Rough figures, taken from calculations and perturbed at random

## rock-salt MgO, N_O-Sc_Mg complex
approximate HSE06 results
neutral binding energy: 4.79 eV

## β-Si3N4, Si vacancy
approximate HSE06 results
remark: v_Si(-4) may not be converged; v_Si can rearrange into a lower defect
thermodynamic -3/-4 level above the valence band: 2.94 eV

## 4H-SiC, F atom occupying a C site next to a Ti_Si substitution
approximate HSE06 results
binding energy (positive if they attract) (F_C(0) + Ti_Si(0) → F_C–Ti_Si(0)): 1.4 eV

## HfZrO4 [Pc], gallium at a hafnium site, an ordered alloy
approximate HSE06 results
remark: some electrons of Ga_Hf(-3) may be the host's own; the host may rearrange around Ga_Hf(-3)
transition level above valence band (-1/-3): 5.14 eV

## wurtzite GaN [P63mc], Fe atom occupying a Ga site beside Ca at a Ga site
approximate HSE06 results
thermodynamic charge transition level (0/-1) from the valence band: 1.07 eV

## bulk hexagonal BN, Ar on interstitial sites, q = 0
approximate HSE06 results
rate-limiting migration barrier (within the (0 0 1) plane): 0.2 eV

## polar orthorhombic HfO2, Al on Hf's site next to a vacancy of O
approximate HSE06 results
pair binding energy (Al_Hf(-1) + v_O(0) → Al_Hf–v_O(-1)): 0.13 eV

## wurtzite AlN, interstitial Fe atom, q = 0, unpaired electrons: 2
approximate r2SCAN results
remark: 2 of the search's elastic bands or relaxations gave no result, which could hide a lower path
migration barrier (within the (0 0 1) plane): 1.09 eV

## zinc-blende AlAs, S_As–V_As complex in the -2 charge state
approximate r2SCAN results
long-range migration barrier (in all three dimensions): 2.92 eV

## bixbyite In2O3, N on O's site next to a vacancy of In
approximate HSE06 results
binding energy (positive if they attract) (N_O(+2) + v_In(0) → N_O–v_In(+2)): 5.46 eV

## alpha-Al2O3 [R-3c], one H atom in an interstitial position adjacent to a single Zn atom replacing Al
approximate HSE06 results
stabilization energy of the pair in Zn_Al(0) + H_i(+1) → Zn_Al–H_i(+1): 0.49 eV

## diamond cubic Si [Fd-3m], Li_i defect with the Pt_Si substitutional defect as its nearest neighbour
approximate HSE06 results
complex binding energy with E_F at the conduction band's bottom: 1.06 eV

## m-ZrO2, lanthanum atom occupying a zirconium site next to silicon in place of one zirconium atom
approximate HSE06 results
remark: the host may rearrange around La_Zr–Si_Zr(+2); the host may rearrange around La_Zr(+1)
binding energy (attraction positive) for La_Zr(+1) + Si_Zr(+1) → La_Zr–Si_Zr(+2): 0.59 eV

## litharge-type SnO, Na_Sn-Y_Sn complex
approximate HSE06 results
defect-pair binding energy for Na_Sn(-1) + Y_Sn(+1) → Na_Sn–Y_Sn(0): 0.53 eV

## zinc-blende GaAs, nearest-neighbour configuration of one Ga atom in place of a host As atom and Sn on the Ga sublattice
approximate HSE06 results
remark: Ga_As–Sn_Ga(-1) can rearrange into a lower defect
complex binding energy with E_F at the conduction band's bottom: 0.75 eV

## orthorhombic Si2N2O, mobile interstitial Ni in charge state +1, unpaired electrons: 1
approximate r2SCAN results
migration barrier (along [0 0 1]): 0.4 eV

## zinc-blende GaP, S-on-P substitution next to an empty P lattice site
approximate HSE06 results
remark: the host may rearrange around S_P–v_P(0); S_P–v_P can rearrange into a lower defect; v_P can rearrange into a lower defect
association energy for S_P(+1) + v_P(-1) → S_P–v_P(0): 0.84 eV

## SiGe, ordered as zinc blende (the real alloy is random), B on Si's site next to C on Si's site
approximate HSE06 results
remark: B_Si–C_Si(-1) can rearrange into a lower defect; B_Si(-1) can rearrange into a lower defect; C_Si(0) can rearrange into a lower defect
binding energy evaluated at the conduction band's bottom: 0.23 eV

## bulk 2H-MoS2, nearest-neighbor pair of Se on the S site and substitutional O on the S sublattice
approximate HSE06 results
binding energy of the neutral pair: -0.03 eV

## WSe2 [P63/mmc], K_i(+1), bulk 2H
approximate r2SCAN results
remark: r2SCAN's barrier changed by -0.31 eV from the smaller supercell to the larger, so it may not be converged in the cell's size
migration enthalpy (within the (0 0 1) plane): 1.29 eV

## GeO2, La interstitial carrying total charge +3, rutile
approximate r2SCAN results
remark: r2SCAN's barrier changed by -0.31 eV from the smaller supercell to the larger, so it may not be converged in the cell's size; In r2SCAN a form with the displaced host atom further from the guest, or the host further rearranged, lies up to 0.1 eV below the lowest compact form
long-range migration barrier (in all three dimensions): 2.28 eV

## bixbyite Sc2O3, complex of Mg at a Sc site and N on the O site
approximate HSE06 results
E_C − ε(+1/0): 3.26 eV

## beta-Ga2O3 [C2/m], Li on Ga's site next to interstitial Li
approximate HSE06 results
E(0/-1) − E_VBM: 0.93 eV

## NiSi2 [Fm-3m], vacancy-mediated phosphorus diffusion, fluorite-type, on Si's site, paired with a vacancy of Si
approximate r2SCAN results
kinetic barrier to long-range diffusion (in all three dimensions): 1.3 eV